Surrogate-model predictions

According to estimated r2SCAN+rVV10, the hexagonal La(0001)/trigonal MgAl2C2(0001) interface (remark: this method failed a lab check: work of separation) has an ideal work of separation of 1.34 J/m².